Machine-learning estimates, not calculations

We ran estimated r2SCAN on As_O with a neighbouring V_O carrying total charge -1 in HfO2 [P21/c] (monoclinic) and found that its rate-limiting migration barrier is 3.23 eV.